Surrogate-model predictions (not first-principles results).

Calculations on Ag2Ba5 in C2/c, #15 with ML-r²SCAN yield an elastic constant (C44) of 5.0 GPa.
With ML-r²SCAN, we obtain for Ca8Zn3Ag3Mo2 in P-31m an elastic constant (C44) of 19.9 GPa.
With ML-r2SCAN+U, we obtain for F6MnV in Fm-3, #202 an elastic constant (C44) of 26.6 GPa.
With ML-r2SCAN+U, we obtain for cobalt antimonate in P-31m, #162 an elastic constant (C44) of 52.9 GPa.
With ML-r²SCAN, we obtain for Cd5S4Se in I-4m2, #119 an elastic constant (C44) of 23.6 GPa.
With ML-r²SCAN, we obtain for AlAu21Ba2Cu4Sn3Zn9 in Pmm2, #25 an elastic constant (C44) of 23.8 GPa.
With ML-r²SCAN, we obtain for CuLa2Mg4Zn3 in P-4m2, #115 an elastic constant (C44) of 22.9 GPa.
Calculations on As6MnMo3Ni2O24 in R3, #146 with ML-r2SCAN+U yield an elastic constant (C44) of 36.7 GPa.
With ML-r²SCAN, we obtain for GeLa5Pt2 in C2/m, #12 an elastic constant (C44) of 19.0 GPa.
With ML-r²SCAN, we obtain for MoO6RbV in Pm, #6 an elastic constant (C44) of 21.3 GPa.
With ML-r2SCAN+U, we obtain for B3Ca8Fe5Gd2O23 in P21, #4 an elastic constant (C44) of 59.3 GPa.
With ML-r²SCAN, we obtain for Ir2Mn9Pd in P4/mmm, #123 an elastic constant (C44) of 107.3 GPa.
Calculations on Bi8Cu3Pr4 in P-4m2, #115 with ML-r²SCAN yield an elastic constant (C44) of 30.1 GPa.
Calculations on As2GeSe2 in P63/mmc with ML-r2SCAN+rVV10 yield an elastic constant (C44) of 11.8 GPa.
With ML-r²SCAN, we obtain for AuCMnSr2 in P4/mmm, #123 an elastic constant (C44) of 24.3 GPa.
Calculations on InPo3Sr in Cm, #8 with ML-r²SCAN yield an elastic constant (C44) of 12.1 GPa.
With ML-r²SCAN, we obtain for TaTi4Zn5 in P4/mmm, #123 an elastic constant (C44) of 118.0 GPa.
With ML-r²SCAN, we obtain for Sc5Fe4Si6 in Immm an elastic constant (C44) of 71.8 GPa.
Calculations on Au21CuSc7Zn3 in P-6m2, #187 with ML-r²SCAN yield an elastic constant (C44) of 28.4 GPa.
With ML-r2SCAN+rVV10, we obtain for AlBaTe2 in P-3m1, #164 an elastic constant (C44) of 14.0 GPa.
With ML-r²SCAN, we obtain for CrIr2Zn in P4/mmm, #123 an elastic constant (C44) of 156.3 GPa.
With ML-r²SCAN, we obtain for AsF16Ga12Ir3La6Mg2 in I4/m, #87 an elastic constant (C44) of 40.8 GPa.
Calculations on CaPd3 in R-3m with ML-r²SCAN yield an elastic constant (C44) of 34.5 GPa.
Calculations on Ag3Mg4Nb15Ti3Zn in P3m1, #156 with ML-r²SCAN yield an elastic constant (C44) of 29.8 GPa.